Estimates, from a fitted model

# ML-estimated band gap [eV]; ML-estimated formation energy [eV/atom]
Tl₂Fe₂MnO₆ | 1.63 -1.46
orthorhombic RbYZnSe₃ (Cmcm, no. 63) | 2.52 -1.62
MgGeAsP₀.₉₉S₀.₀₁ | 1.88 -0.37
TbScSe₃ | 1.19 -2.01
Cs₂SeI₂Br₄ | 1.76 -0.98
CeCdTe₃ | 0.96 -1.09
Sr₄ZrN₄ | 1.67 -1.12
Cs2WO0.7Cl5.3 | 1.21 -1.79
Ca₀.₇₅Pb₀.₂₅Se | 1.90 -1.77
Y₇Cl₂F₁₂ | 1.91 -3.56
AsSe₀.₉S₀.₁ | 1.77 -0.13
SrLi2SnSe4 | 2.25 -1.28
BiFe₀.₉₉Ni₀.₀₁O₃ | 2.26 -1.47
Eu₂Ti₀.₆Sn₁.₄O₇ | 3.26 -2.95
Li₀.₁₃Na₀.₈₇AsSe₂ | 1.71 -0.61
Lu₀.₉₁Pr₀.₀₉VO₄ | 3.68 -3.14
Y₀.₀₄La₀.₉₆GeSe₃ | 1.71 -1.37
Cu₂HgBiS₄ | 0.93 -0.31
Na2HgSnTe4 | 0.91 -0.53
CsYSe3O8 (R-3) | 4.60 -1.77
Cs3Nb5S6O26 | 3.61 -2.12
Ag6AsS5Cl | 1.48 -0.20
Ni₀.₉Pt₀.₁S | 0.13 -0.49
CsSn0.13Ge0.87Br3 | 2.36 -1.29